{"formula": "CdYAsO", "sg": "No. 143", "xc": "ML-r²SCAN + SOC", "r2SCAN gap with the coupling [eV]": 1.13}
{"formula": "MnRhInSc", "sg": "No. 132", "xc": "ML-r²SCAN", "bulk over shear modulus": 2.23}